{"compound": "SrCu2Al9", "space_group": "P6/mmm", "method": "ML-r2SCAN", "room-temperature resistivity [uOhm cm]": 17}
{"compound": "PaBaAg", "space_group": "P-62m, #189", "method": "ML-r2SCAN", "room-temperature resistivity [uOhm cm]": 128}